The Ti_S–S_Ti double antisite in monoclinic Ti₃₉S₄₀ in Cm, #8 (charge: 0) was studied in ML-DFT (r2SCAN), where its swap energy ΔE_swap for two nearby atoms equals 4.63 eV. Within ML-DFT (r2SCAN), cubic ZrAlIn in F4̄3m, #216 is found to have a predicted E_g of 0.00 eV.